Calculated results with some random noise added

We ran approximate HSE06 hybrid DFT on As on C's site next to a vacancy of C in C (space group Fd-3m) and found that its (0/+1) donor level above the valence band is 0.81 eV.
When Zn on Ga's site next to a vacancy of Ga in zinc-blende GaP (space group F-43m) is calculated with approximate HSE06 hybrid DFT (remark: Zn_Ga–v_Ga(-1) can rearrange into a lower defect; the host may rearrange around Zn_Ga–v_Ga(-1); the host may rearrange around Zn_Ga–v_Ga(-2); Zn_Ga–v_Ga can rearrange into a lower defect), the (-2/-1) double acceptor level above the valence band is 1.24 eV.
We ran approximate HSE06 hybrid DFT on a tantalum–lanthanum defect pair (Ta_Zr–La_Zr) in monoclinic zirconium dioxide (space group #14) and found that its acceptor ionization energy (-1/0) is 4.8 eV.
We ran approximate HSE06 hybrid DFT on a vacancy–scandium defect pair (Va_Mg–Sc_Mg) in magnesia and found that its acceptor ionization energy (-1/0) is 0.73 eV.
When Li on Zn's site next to Mg on Zn's site in InGaZnO4 (space group P2/m) (an ordered alloy) is calculated with approximate HSE06 hybrid DFT, the acceptor ionization energy (-1/0) is 0.68 eV.
We ran approximate HSE06 hybrid DFT on a nitrogen–carbon defect pair (N_O–C_O) in β-gallium(III) oxide (space group #12) and found that its (-1/+1) transition level above the valence band is 2.41 eV.
When a nitrogen atom occupying an oxygen lattice site (N_O) in rhombohedral perovskite LAO is calculated with approximate HSE06 hybrid DFT, the (+3/+4) transition level above the valence band is 0.75 eV.
When a calcium–carbon defect pair (Ca_Al–C_Al) in sapphire (aluminum oxide) is calculated with approximate HSE06 hybrid DFT, the acceptor ionization energy (-1/0) is 5.32 eV.
When a vacancy–aluminum defect pair (Va_O–Al_La) in A-type lanthana is calculated with approximate HSE06 hybrid DFT, the acceptor ionization energy (-1/0) is 5.09 eV.
When a hafnium–carbon defect pair (Hf_Al–C_N) in aluminum nitride is calculated with approximate HSE06 hybrid DFT, the (0/+1) donor level above the valence band is 0.93 eV.
When a tin–carbon defect pair (Sn_In–C_O) in bixbyite indium(III) oxide (space group #206) is calculated with approximate HSE06 hybrid DFT (remark: C_O–Sn_In(+7) has rearranged away from the named sites; C_O–Sn_In(+7) may not be converged; C_O–Sn_In(+5) may not be converged), the (+5/+7) transition level above the valence band is 0.86 eV.
We ran approximate HSE06 hybrid DFT on a hydrogen–hydrogen defect pair (H_i–H_i) in monoclinic hafnia (space group #14) and found that its (0/+2) transition level above the valence band is 3.48 eV.
When a lithium–beryllium defect pair (Li_Ga–Be_Ga) in gallium(III) nitride is calculated with approximate HSE06 hybrid DFT (remark: the host may rearrange around Be_Ga–Li_Ga(0)), the (-2/0) transition level above the valence band is 1.51 eV.
We ran approximate HSE06 hybrid DFT on a vacancy–nitrogen defect pair (Va_B–N_B) in h-boron nitride (space group #194) and found that its (-2/-1) double acceptor level above the valence band is 4.2 eV.
When a hydrogen–vacancy defect pair (H_i–Va_O) in zircon-type hafnium orthosilicate is calculated with approximate HSE06 hybrid DFT, the (-2/-1) double acceptor level above the valence band is 5.77 eV.
When a tungsten–strontium defect pair (W_Hf–Sr_Hf) in HZO (space group #7) (ordered alloy) is calculated with approximate HSE06 hybrid DFT (remark: some electrons of Sr_Hf–W_Hf(-5) may be the host's own; Sr_Hf–W_Hf(-5) may not be converged; some electrons of Sr_Hf–W_Hf(-6) may be the host's own; Sr_Hf–W_Hf(-6) may not be converged), the (-6/-5) transition level above the valence band is 5.59 eV.
When a hydrogen–vacancy defect pair (H_i–Va_Zr) in zircon (ZrSiO4) is calculated with approximate HSE06 hybrid DFT (remark: the host may rearrange around v_Zr–H_i(+1)), the (-1/+1) transition level above the valence band is 1.43 eV.
When a vacancy–aluminum defect pair (Va_N–Al_Si) in disilicon dinitride oxide (space group #36) is calculated with approximate HSE06 hybrid DFT (remark: Al_Si–v_N can rearrange into a lower defect), the (-2/-1) double acceptor level above the valence band is 4.79 eV.
When an oxygen–vacancy defect pair (O_i–Va_Si) in 4H-silicon carbide (space group #186) is calculated with approximate HSE06 hybrid DFT (remark: v_Si–O_i(-2) can rearrange into a lower defect; v_Si–O_i can rearrange into a lower defect), the (-2/-1) double acceptor level above the valence band is 2.38 eV.
We ran approximate HSE06 hybrid DFT on hydrogen in an interstitial position (H_i) in gallium(III) arsenide and found that its (-1/+1) transition level above the valence band is 0.77 eV.
We ran approximate HSE06 hybrid DFT on an arsenic–silver defect pair (As_Te–Ag_Cd) in cadmium telluride (remark: the host may rearrange around Ag_Cd–As_Te(0)) and found that its acceptor ionization energy (-1/0) is 0.66 eV.
When a vacant silicon site (Va_Si) in zinc-blende SiGe (space group #216) (ordered alloy) is calculated with approximate HSE06 hybrid DFT, the (-3/-2) triple acceptor level above the valence band is 0.6 eV.
When an yttrium–lanthanum defect pair (Y_Ca–La_Ca) in calcium fluoride (space group #225) is calculated with approximate HSE06 hybrid DFT (remark: the host may rearrange around La_Ca–Y_Ca(0); the host may rearrange around La_Ca–Y_Ca(-1)), the acceptor ionization energy (-1/0) is 8.22 eV.
We ran approximate HSE06 hybrid DFT on a vacancy–boron defect pair (Va_Be–B_Be) in wurtzite beryllia (space group #186) and found that its acceptor ionization energy (-1/0) is 2 eV.
When a vacancy of Al next to a vacancy of As in zinc-blende AlAs (space group F-43m) is calculated with approximate HSE06 hybrid DFT, the (0/+1) donor level above the valence band is 0.72 eV.
We ran approximate HSE06 hybrid DFT on a tin–carbon defect pair (Sn_Si–C_Si) in quartz (silicon dioxide) (space group #154) (remark: the host may rearrange around C_Si–Sn_Si(-1); the host may rearrange around C_Si–Sn_Si(-2)) and found that its (-2/-1) double acceptor level above the valence band is 5.55 eV.
When a rhenium–carbon defect pair (Re_W–C_S) in 2H-tungsten disulphide is calculated with approximate HSE06 hybrid DFT (remark: at or just beyond a band edge in HSE06), the (0/+1) donor level above the valence band is 0.14 eV.